Estimates for ideal, clean interfaces

When the VRh3 (110)/TaNi2 (110) interface is calculated with estimated r2SCAN+rVV10, the work of separation is 4.9 J/m².
We ran estimated r2SCAN+rVV10 on the ThTe (110)/PbTe (100) interface (remark: this method failed a lab check: work of separation) and found that its work of separation is 1.1 J/m².
When Pnma PdSi(011) on Pnma Ni2Ge(100) is calculated with estimated r2SCAN+rVV10, the work of separation is 2.5 J/m².
When the Hf3Si2 (111)/Li3PO4 (100) interface is calculated with estimated r2SCAN+rVV10 (remark: this method failed a lab check: work of separation), the work of separation is 0.8 J/m².
We ran estimated r2SCAN+rVV10 on the AlF3 (10-14)/SrS2 (112) interface and found that its work of separation is 0.9 J/m².
We ran estimated r2SCAN+rVV10 on the YP (100)/Pr2O2Se (01-11) interface (remark: this method failed a lab check: work of separation) and found that its work of separation is 1.1 J/m².
When the Cu2ZnSiTe4 (110)/CdSnP2 (110) interface is calculated with estimated r2SCAN+rVV10, the work of separation is 0.9 J/m².
We ran estimated r2SCAN+rVV10 on the Cr3C2 (001)/Ir (111) interface and found that its work of separation is 5.5 J/m².
We ran estimated r2SCAN+rVV10 on I4/mmm In(001) on P6/mmm YB2(10-11) and found that its work of separation is 1.8 J/m².
When the WO3 (001)/CsAuCl3 (001) interface is calculated with estimated r2SCAN+rVV10, the work of separation is 0.2 J/m².
We ran estimated r2SCAN+rVV10 on Cmcm Pd3S(111) on Pm-3m CsBr(110) (remark: this method failed a lab check: work of separation) and found that its work of separation is 0.7 J/m².
We ran estimated r2SCAN+rVV10 on the HfW2 (100)/MgAs4 (100) interface (remark: this method failed a lab check: work of separation) and found that its work of separation is 3.7 J/m².
We ran estimated r2SCAN+rVV10 on the YRh2 (111)/MgCl2 (0001) interface (remark: this method failed a lab check: work of separation) and found that its work of separation is 0.6 J/m².
We ran estimated r2SCAN+rVV10 on the Na2Te (110)/RbI (100) interface and found that its work of separation is 0.2 J/m².
We ran estimated r2SCAN+rVV10 on the CuInSe2 (110)/tetragonal BaTiO3 (110) interface and found that its work of separation is 1 J/m².
When the Hf2S (0001)/PdHg (111) interface is calculated with estimated r2SCAN+rVV10, the work of separation is 3.7 J/m².
When the V5Si3 (100)/IrO2 (110) interface is calculated with estimated r2SCAN+rVV10, the work of separation is 5.3 J/m².
When the PrMg (100)/Fe (110) interface is calculated with estimated r2SCAN+rVV10, the work of separation is 3.2 J/m².
When the Pd (110)/YPtSb (110) interface is calculated with estimated r2SCAN+rVV10 (remark: this method failed a lab check: work of separation), the work of separation is 3.3 J/m².
When the BaMoO3 (110)/LaSeF (10-12) interface is calculated with estimated r2SCAN+rVV10 (remark: this method failed a lab check: work of separation), the work of separation is 1.6 J/m².
We ran estimated r2SCAN+rVV10 on P-3m1 Ti2O(01-11) on Cmcm InPO4(011) (remark: this method failed a lab check: work of separation) and found that its work of separation is 2.6 J/m².
When the ThGe (100)/Ti3B4 (001) interface is calculated with estimated r2SCAN+rVV10, the work of separation is 2.1 J/m².
When the CuZn (110)–PbF2 (110) (fluorite type) interface is calculated with estimated r2SCAN+rVV10 (remark: this method failed a lab check: a work of adhesion's change between two substrates), the work of separation is 0.5 J/m².
We ran estimated r2SCAN+rVV10 on the AgScO2 (01-12)/BaTe (100) interface and found that its work of separation is 0.6 J/m².
When the ZrC (100)/SnO2 (110) interface is calculated with estimated r2SCAN+rVV10 (remark: this method failed a lab check: work of separation), the work of separation is 1.5 J/m².
When the TiGa3 (112)/Mo3Ga (110) interface is calculated with estimated r2SCAN+rVV10, the work of separation is 4.1 J/m².
We ran estimated r2SCAN+rVV10 on I4/mmm NbGa3(001) on I-42m Cu2CdSiTe4(103) (remark: this method failed a lab check: work of separation) and found that its work of separation is 1.6 J/m².
When I-43m Pd16S7(110) on P42/mnm RuO2(100) is calculated with estimated r2SCAN+rVV10, the work of separation is 1.8 J/m².
We ran estimated r2SCAN+rVV10 on the Pd2Si (10-10)/BaAg2 (112) interface and found that its work of separation is 2.2 J/m².
When the Nb3Sn (111)/BaMg2Sb2 (0001) interface is calculated with estimated r2SCAN+rVV10 (remark: this method failed a lab check: work of separation), the work of separation is 1.8 J/m².
When the TiSi (001)/Re (0001) interface is calculated with estimated r2SCAN+rVV10, the work of separation is 4.3 J/m².
When the ThSe (100)/SrCaGe (001) interface is calculated with estimated r2SCAN+rVV10 (remark: this method failed a lab check: work of separation), the work of separation is 0.7 J/m².